These calculated values have been blurred a little, so none is exact

## CaF2 (Fm-3m), O on F's site next to a vacancy of Ca
approximate HSE06 results
remark: O_F–v_Ca(+1) can rearrange into a lower defect; the host may rearrange around O_F–v_Ca(+1); O_F–v_Ca can rearrange into a lower defect; the host may rearrange around O_F(+1); the host may rearrange around v_Ca(0)
binding energy (positive if they attract) (O_F(+1) + v_Ca(0) → O_F–v_Ca(+1)): 2.63 eV